hexagonal BN(0001)/orthorhombic Ag₂BaSnSe₄(001) stack by ML-r2SCAN+rVV10 with HSE06 band edges => valence band lineup (BN measured from Ag₂BaSnSe₄) -1.85 eV
Fm-3m NaCl(100) on Fdd2 PdF4(110) by ML-r2SCAN+rVV10 with HSE06 band edges => valence band lineup (NaCl measured from PdF₄) 1.06 eV
orthorhombic BaAu₂P₄(111)/monoclinic Ca₃V₂O₈(201) stack by ML-r2SCAN+rVV10 with HSE06 band edges => valence band lineup (BaAu₂P₄ measured from Ca₃V₂O₈) 3.78 eV
CdSb-type ZnAs(010)/pyrochlore Gd₂Sn₂O₇(110) stack by ML-r2SCAN+rVV10 with HSE06 band edges (remark: 4f levels left out) => valence band lineup (ZnAs measured from Gd₂Sn₂O₇) 3.07 eV
hexagonal CdS(101̄0)/tetragonal AlGaAs₂(100) [zincblende (110)] stack by ML-r2SCAN+rVV10 with HSE06 band edges => valence band lineup (CdS measured from AlGaAs₂) -1.19 eV
cubic CdTe(110)/cubic BaTe(100) stack by ML-r2SCAN+rVV10 with HSE06 band edges => valence band lineup (CdTe measured from BaTe) 0.20 eV
Cmce BaB2Se6(001) on F-43m InP(110) by ML-r2SCAN+rVV10 with HSE06 band edges => valence band lineup (BaB₂Se₆ measured from InP) -0.55 eV
orthorhombic ScAlN₂(100) [wurtzite (11-20)]/orthorhombic GeSe(001) stack by ML-r2SCAN+rVV10 with HSE06 band edges => valence band lineup (ScAlN₂ measured from GeSe) -1.46 eV
rhombohedral NaInSe₂(101̄4)/rhombohedral Al₄C₃(0001) stack, coincidence cell 2 by ML-r2SCAN+rVV10 with HSE06 band edges => valence band lineup (NaInSe₂ measured from Al₄C₃) -0.95 eV
rhombohedral Bi₂Te₂Se(0001)/wurtzite-derived Mg₂PN₃(100) stack by ML-r2SCAN+rVV10 with HSE06 band edges => valence band lineup (Bi₂Te₂Se measured from Mg₂PN₃) -0.24 eV
scheelite-type CaZnF₄(112)/cubic ZnAl₂O₄(100) stack by ML-r2SCAN+rVV10 with HSE06 band edges => valence band lineup (CaZnF₄ measured from ZnAl₂O₄) -2.13 eV
Fm-3m LaN(100) on Pm-3m CsPbF3(100) by ML-r2SCAN+rVV10 with HSE06 band edges => valence band lineup (LaN measured from CsPbF₃) 0.87 eV
rhombohedral RbIO₃(112̄0)/chalcopyrite AgGaTe₂(101) stack by ML-r2SCAN+rVV10 with HSE06 band edges => valence band lineup (RbIO₃ measured from AgGaTe₂) -2.37 eV
C2/m HgCdO2(100) on I-42d MgSiAs2(100), fit 2 by ML-r2SCAN+rVV10 with HSE06 band edges => valence band lineup (HgCdO₂ measured from MgSiAs₂) -1.21 eV
cubic ZnFe₂O₄(110)/tetragonal BaTiO₃(110) stack, coincidence cell 2 by ML-r2SCAN+rVV10 with HSE06 band edges => valence band lineup (ZnFe₂O₄ measured from BaTiO₃) 0.72 eV
orthorhombic RbO(011)/tetragonal BaCu₂O₂(100) stack by ML-r2SCAN+rVV10 with HSE06 band edges => valence band lineup (RbO measured from BaCu₂O₂) 0.35 eV
A-type Nd₂O₃(0001)/cubic BeSe(100) stack by ML-r2SCAN+rVV10 with HSE06 band edges (remark: 4f levels left out) => valence band lineup (Nd₂O₃ measured from BeSe) -2.02 eV
cubic MgAl₂O₄(100)/zircon-type ZrSiO₄(100) stack by ML-r2SCAN+rVV10 with HSE06 band edges => valence band lineup (MgAl₂O₄ measured from ZrSiO₄) 0.01 eV
tetragonal CuInS₂(110)/hexagonal WSe₂(0001) stack by ML-r2SCAN+rVV10 with HSE06 band edges => valence band lineup (CuInS₂ measured from WSe₂) -0.50 eV
tetragonal AgGaSe₂(101)/tetragonal Ba₂PbO₄(110) stack by ML-r2SCAN+rVV10 with HSE06 band edges => valence band lineup (AgGaSe₂ measured from Ba₂PbO₄) 1.48 eV
cubic GaAs(100)/rhombohedral NaHoS₂(101̄4) stack by ML-r2SCAN+rVV10 with HSE06 band edges (remark: 4f levels left out) => valence band lineup (GaAs measured from NaHoS₂) 2.07 eV
orthorhombic YAlO₃(110)/tetragonal CuInSe₂(101) stack by ML-r2SCAN+rVV10 with HSE06 band edges => valence band lineup (YAlO₃ measured from CuInSe₂) -3.13 eV
Fm-3m CaSe(100) on I4/m Ba2CaWO6(112) by ML-r2SCAN+rVV10 with HSE06 band edges => valence band lineup (CaSe measured from Ba₂CaWO₆) 2.31 eV
orthorhombic Na₃AgO₂(110)/orthorhombic CaNb₂O₄(010) stack by ML-r2SCAN+rVV10 with HSE06 band edges => valence band lineup (Na₃AgO₂ measured from CaNb₂O₄) -1.69 eV